| crystal | functional | remark | mass density ρ_m [g cm⁻³] |
|---|---|---|---|
| a-Co13Ge41Sb11Te35 | ML-r2SCAN+rVV10 | a learned potential made the glass | 5.71 |
| a-HfO2-Al2O3-ZrO2-TiO2 (15.1 mol% ZrO2, 8.1 mol% Al2O3 and 6.5 mol% TiO2, balance HfO2) | ML-r2SCAN+rVV10 | a learned potential made the glass | 7.90 |
| a-Si0.47P0.25Zr0.21Lu0.07OxNy (N/(N+O) = 0.25) | ML-r2SCAN+rVV10 | a learned potential made the glass | 3.60 |
| Ge18W56Zr26 metallic glass | ML-DFT (r2SCAN) | a learned potential made the glass | 13.02 |
| a-Si0.59B0.26Al0.08Ba0.07OxNy (N/(N+O) = 0.21) | ML-r2SCAN+rVV10 | a learned potential made the glass | 2.62 |
| amorphous Mg59Ca30Al11 oxynitride with 37% N | ML-r2SCAN+rVV10 | a learned potential made the glass | 2.85 |
| a-Ge19Se10Te71 | ML-r2SCAN+rVV10 | a learned potential made the glass | 5.32 |
| a-Si0.6Zr0.23Sr0.17OxNy (N/(N+O) = 0.48) | ML-r2SCAN+rVV10 | a learned potential made the glass | 3.79 |
| a-Si0.81La0.11B0.08O1.905 | ML-r2SCAN+rVV10 | a learned potential made the glass | 2.70 |
| a-ZnO-GeO2-Al2O3-SiO2 (15.9 mol% GeO2, 10.6 mol% SiO2 and 5.8 mol% Al2O3, balance ZnO) | ML-r2SCAN+rVV10 | a learned potential made the glass | 4.68 |
| a-Al2O3-SnO2-GeO2 (34.2 mol% Al2O3 and 22.8 mol% GeO2, balance SnO2) | ML-r2SCAN+rVV10 | a learned potential made the glass | 4.77 |
| a-Ge14Se26Sn60 | ML-r2SCAN+rVV10 | a learned potential made the glass | 5.71 |
| amorphous Zn55As24Ga21 oxide | ML-r2SCAN+rVV10 | a learned potential made the glass | 5.12 |
| a-SnO2-Ga2O3-HfO2 (20.5 mol% Ga2O3 and 20.5 mol% HfO2, balance SnO2) | ML-r2SCAN+rVV10 | a learned potential made the glass | 6.75 |
| a-Ta0.98Hf0.02O2.49 | ML-r2SCAN+rVV10 | a learned potential made the glass | 7.53 |
| a-Al2O3-SrO (45 mol% SrO, balance Al2O3) | ML-r2SCAN+rVV10 | a learned potential made the glass | 3.47 |
| a-Zr0.94Si0.06O2 | ML-r2SCAN+rVV10 | a learned potential made the glass | 5.34 |
| a-Lu6Sb65Te29 | ML-r2SCAN+rVV10 | a learned potential made the glass | 6.19 |
| a-Si0.73La0.19B0.08OxNy (N/(N+O) = 0.44) | ML-r2SCAN+rVV10 | a learned potential made the glass | 3.54 |
| a-Zr0.5Al0.32Y0.13Hf0.05OxNy (N/(N+O) = 0.18) | ML-r2SCAN+rVV10 | a learned potential made the glass | 5.11 |
| a-N21Ni13Zr66 | ML-DFT (r2SCAN) | a learned potential made the glass | 6.72 |
| amorphous La2O3-doped TiO2 (22 mol% La2O3) | ML-r2SCAN+rVV10 | a learned potential made the glass | 4.95 |
| a-ZnO-SnO2-In2O3-GeO2 (19.9 mol% SnO2, 5.2 mol% GeO2 and 4.7 mol% In2O3, balance ZnO) | ML-r2SCAN+rVV10 | a learned potential made the glass | 5.96 |
| a-SiO2-Y2O3-ZnO-B2O3 (23.5 mol% ZnO, 14.1 mol% Y2O3 and 3.5 mol% B2O3, balance SiO2) | ML-r2SCAN+rVV10 | a learned potential made the glass | 3.61 |